ML estimates for known or invented materials

* β-In₀.₅Al₁.₅O₃/β-Ga₀.₇₅Al₁.₂₅O₃ interface on a (010) β-Ga₂O₃ substrate: an ML model of a dielectric-dependent hybrid with spin–orbit coupling (remark: this method failed a lab check) valence-band edge of the first layer above that of the second layer -0.2 eV
* β-AlGaO₃/β-In₀.₅Al₀.₅GaO₃ interface on a (2̄01) β-Al₁.₂₅Ga₀.₇₅O₃ substrate: an ML model of a dielectric-dependent hybrid with spin–orbit coupling (remark: this method failed a lab check) valence-band edge of the first layer above that of the second layer -0.7 eV
* NaTaO₃/LaScO₃ interface on a (001) SrSnO₃ substrate: an ML model of a dielectric-dependent hybrid with spin–orbit coupling (remark: this method failed a lab check) valence-band edge of the first layer above that of the second layer 0.0 eV
* β-Al0.25In0.5Ga1.25O3/β-Al0.75In0.25GaO3 on β-AlGaO3(001): an ML model of a dielectric-dependent hybrid with spin–orbit coupling (remark: this method failed a lab check) valence-band edge of the first layer above that of the second layer 0.3 eV
* PbTi0.25Ge0.75O3/BiAl0.5Y0.5O3 on La0.5Bi0.5AlO3(001): an ML model of a dielectric-dependent hybrid with spin–orbit coupling (remark: this method failed a lab check) valence-band edge of the first layer above that of the second layer 0.2 eV
* β-In₀.₂₅Al₀.₇₅GaO₃/β-Al₁.₅In₀.₂₅Ga₀.₂₅O₃ interface on a (010) β-Al₀.₂₅Ga₁.₇₅O₃ substrate: an ML model of a dielectric-dependent hybrid with spin–orbit coupling (remark: this method failed a lab check) valence-band edge of the first layer above that of the second layer 0.2 eV
* KNbO₃/AgNbO₃ interface on a (001) SrTiO₃ substrate: an ML model of a dielectric-dependent hybrid with spin–orbit coupling (remark: this method failed a lab check) valence-band edge of the first layer above that of the second layer -0.9 eV
* KNbO3/KTa0.75Nb0.25O3 on SrSnO3(001): an ML model of a dielectric-dependent hybrid with spin–orbit coupling (remark: this method failed a lab check) valence-band edge of the first layer above that of the second layer 0.2 eV
* Y₀.₅La₀.₅AlO₃/Ca₀.₅Sr₀.₅TiO₃ interface on a (001) YAl₀.₂₅Lu₀.₇₅O₃ substrate: an ML model of a dielectric-dependent hybrid with spin–orbit coupling (remark: this method failed a lab check) valence-band edge of the first layer above that of the second layer -0.3 eV
* K0.5Ag0.5NbO3/Ba0.5Sr0.5Zr0.25Hf0.75O3 on Sr0.5Pb0.5TiO3(001): an ML model of a dielectric-dependent hybrid with spin–orbit coupling (remark: this method failed a lab check) valence-band edge of the first layer above that of the second layer 0.8 eV
* KNb₀.₅Ta₀.₅O₃/AgSbO₃ interface on a (001) Ba₀.₅Sr₀.₅TiO₃ substrate: an ML model of a dielectric-dependent hybrid with spin–orbit coupling (remark: this method failed a lab check) valence-band edge of the first layer above that of the second layer -0.7 eV
* β-In0.5Ga1.5O3/β-Sc2O3 on β-Al0.5In0.25Ga1.25O3(010): an ML model of a dielectric-dependent hybrid with spin–orbit coupling (remark: this method failed a lab check) valence-band edge of the first layer above that of the second layer -0.1 eV
* β-Ga₁.₂₅Al₀.₇₅O₃/β-In₀.₅Al₁.₅O₃ interface on a (001) β-In₀.₂₅Ga₁.₇₅O₃ substrate: an ML model of a dielectric-dependent hybrid with spin–orbit coupling (remark: this method failed a lab check) valence-band edge of the first layer above that of the second layer 0.3 eV
* β-Ga₀.₅Al₁.₅O₃/β-Ga₁.₇₅In₀.₂₅O₃ interface on a (001) β-Al₀.₅Ga₁.₅O₃ substrate: an ML model of a dielectric-dependent hybrid with spin–orbit coupling (remark: this method failed a lab check) valence-band edge of the first layer above that of the second layer -0.3 eV
* KSb₀.₅Nb₀.₅O₃/LaSc₀.₇₅Al₀.₂₅O₃ interface on a (001) LaAl₀.₇₅Sc₀.₂₅O₃ substrate: an ML model of a dielectric-dependent hybrid with spin–orbit coupling (remark: this method failed a lab check) valence-band edge of the first layer above that of the second layer -0.6 eV
* Ba0.5Pb0.5TiO3/PbTiO3 on Sr0.5Pb0.5Zr0.25Sn0.75O3(001): an ML model of a dielectric-dependent hybrid with spin–orbit coupling (remark: this method failed a lab check) valence-band edge of the first layer above that of the second layer -0.3 eV